melt-quenched amorphous La-B-Hf-O (cation ratio La:B:Hf = 84:11:5)
functional: ML-r2SCAN+rVV10
remark: a learned potential made the glass
formation energy per atom (E_form): -3.61 eV atom⁻¹

a-Co-B-P-Hf (15 at.% B, 15 at.% P and 2 at.% Hf, balance Co)
functional: ML-DFT (r2SCAN)
remark: a learned potential made the glass
formation energy per atom (E_form): -0.13 eV atom⁻¹

melt-quenched amorphous HfLaTiON (19.7 at.% Hf, 15.3 at.% La, 5.2 at.% Ti, 34.1 at.% O and 25.7 at.% N)
functional: ML-r2SCAN+rVV10
remark: a learned potential made the glass
formation energy per atom (E_form): -2.81 eV atom⁻¹

melt-quenched amorphous Si-doped TeO2 (11 cation % Si)
functional: ML-r2SCAN+rVV10
remark: a learned potential made the glass
formation energy per atom (E_form): -1.28 eV atom⁻¹

melt-quenched amorphous HfAlLaON (21.3 at.% Hf, 16.4 at.% Al, 3.3 at.% La, 33.1 at.% O and 26 at.% N)
functional: ML-r2SCAN+rVV10
remark: a learned potential made the glass
formation energy per atom (E_form): -2.62 eV atom⁻¹

melt-quenched amorphous Nb-Y-Sb-Se (18 at.% Y, 10 at.% Sb and 2 at.% Se, balance Nb)
functional: ML-r2SCAN+rVV10
remark: a learned potential made the glass
formation energy per atom (E_form): -0.03 eV atom⁻¹

melt-quenched amorphous lanthanum hafnium silicon oxide (La0.61Hf0.31Si0.08O1.695)
functional: ML-r2SCAN+rVV10
remark: a learned potential made the glass
formation energy per atom (E_form): -3.71 eV atom⁻¹

amorphous Al75Ag25 oxide
functional: ML-r2SCAN+rVV10
remark: a learned potential made the glass
formation energy per atom (E_form): -2.75 eV atom⁻¹

melt-quenched amorphous Te-S-La-Sn (27 at.% S, 13 at.% La and 8 at.% Sn, balance Te)
functional: ML-r2SCAN+rVV10
remark: a learned potential made the glass
formation energy per atom (E_form): -0.42 eV atom⁻¹

melt-quenched amorphous yttrium zirconium tantalum oxide (Y0.43Zr0.38Ta0.19O1.88)
functional: ML-r2SCAN+rVV10
remark: a learned potential made the glass
formation energy per atom (E_form): -3.64 eV atom⁻¹

melt-quenched amorphous AlSiON (31 at.% Al, 9.3 at.% Si, 49 at.% O and 10.7 at.% N)
functional: ML-r2SCAN+rVV10
remark: a learned potential made the glass
formation energy per atom (E_form): -2.78 eV atom⁻¹

amorphous Sn50C50 at 2.531 g/cm³
functional: ML-r2SCAN+rVV10
remark: a learned potential made the glass
formation energy per atom (E_form): 0.38 eV atom⁻¹

melt-quenched amorphous Ge-S-Si-Se (27 at.% S, 22 at.% Si and 20 at.% Se, balance Ge)
functional: ML-r2SCAN+rVV10
remark: a learned potential made the glass
formation energy per atom (E_form): -0.24 eV atom⁻¹

melt-quenched amorphous MoSi3 (mass density 2.298 g cm⁻³)
functional: ML-r2SCAN+rVV10
remark: a learned potential made the glass
formation energy per atom (E_form): 0.15 eV atom⁻¹

melt-quenched amorphous Ti-doped ZrO2 (17 cation % Ti)
functional: ML-r2SCAN+rVV10
remark: a learned potential made the glass
formation energy per atom (E_form): -3.61 eV atom⁻¹

melt-quenched amorphous SiB0.328C0.164 (mass density 2.315 g cm⁻³)
functional: ML-r2SCAN+rVV10
remark: a learned potential made the glass
formation energy per atom (E_form): 0.33 eV atom⁻¹

amorphous W63Y26Ta11 oxide
functional: ML-r2SCAN+rVV10
remark: a learned potential made the glass
formation energy per atom (E_form): -2.68 eV atom⁻¹

melt-quenched amorphous IGZO (In:Ga:Zn = 48:31:21)
functional: ML-r2SCAN+rVV10
remark: a learned potential made the glass
formation energy per atom (E_form): -1.81 eV atom⁻¹

melt-quenched amorphous Si-Zr-Zn-O (cation ratio Si:Zr:Zn = 87:7:6)
functional: ML-r2SCAN+rVV10
remark: a learned potential made the glass
formation energy per atom (E_form): -2.95 eV atom⁻¹

melt-quenched amorphous silicon boron aluminum oxide (Si0.43B0.3Al0.27O1.715)
functional: ML-r2SCAN+rVV10
remark: a learned potential made the glass
formation energy per atom (E_form): -2.88 eV atom⁻¹

melt-quenched amorphous Te-Sb-Ge-Si (15 at.% Sb, 14 at.% Ge and 11 at.% Si, balance Te)
functional: ML-r2SCAN+rVV10
remark: a learned potential made the glass
formation energy per atom (E_form): 0.03 eV atom⁻¹

a-Ta-Sb (26 at.% Sb, balance Ta)
functional: ML-DFT (r2SCAN)
remark: a learned potential made the glass
formation energy per atom (E_form): 0.09 eV atom⁻¹

amorphous Mo87Ta13
functional: ML-DFT (r2SCAN)
remark: a learned potential made the glass
formation energy per atom (E_form): 0.30 eV atom⁻¹

melt-quenched amorphous boron silicon aluminum oxide (B0.42Si0.41Al0.17O1.705)
functional: ML-r2SCAN+rVV10
remark: a learned potential made the glass
formation energy per atom (E_form): -2.81 eV atom⁻¹

amorphous H43Ti39Mg13O5 at 2.083 g/cm³
functional: ML-r2SCAN+rVV10
remark: a learned potential made the glass
formation energy per atom (E_form): -0.51 eV atom⁻¹

amorphous Ta71La25W4 oxynitride with 71% N
functional: ML-r2SCAN+rVV10
remark: a learned potential made the glass
formation energy per atom (E_form): -1.93 eV atom⁻¹

a-Co-Si (27 at.% Si, balance Co)
functional: ML-DFT (r2SCAN)
remark: a learned potential made the glass
formation energy per atom (E_form): -0.13 eV atom⁻¹

melt-quenched amorphous Se-Ge-S (40 at.% Ge and 13 at.% S, balance Se)
functional: ML-r2SCAN+rVV10
remark: a learned potential made the glass
formation energy per atom (E_form): -0.19 eV atom⁻¹

Si5C67N14H14 glass (mass density 2.760 g cm⁻³)
functional: ML-r2SCAN+rVV10
remark: a learned potential made the glass
formation energy per atom (E_form): 0.21 eV atom⁻¹

amorphous Si91Al9 oxynitride with 38% N
functional: ML-r2SCAN+rVV10
remark: a learned potential made the glass
formation energy per atom (E_form): -2.15 eV atom⁻¹

melt-quenched amorphous Sn-Te-Zr-O (cation ratio Sn:Te:Zr = 57:33:10)
functional: ML-r2SCAN+rVV10
remark: a learned potential made the glass
formation energy per atom (E_form): -1.76 eV atom⁻¹

melt-quenched amorphous SiC0.191N0.279 (mass density 2.655 g cm⁻³)
functional: ML-r2SCAN+rVV10
remark: a learned potential made the glass
formation energy per atom (E_form): -0.12 eV atom⁻¹